Predictions of a model fitted to DFT for known or invented materials (not calculations):

At the ML-r²SCAN level, orthorhombic Sr₂GaBiO₇ [Pmc2₁, orthorhombic] shows a valence-band separation E_v1 − E_v2 of 0.00 eV. At the ML-r²SCAN level, Ba2TbNbO6 [Fm-3m] shows a valence-band separation E_v1 − E_v2 of 0.00 eV.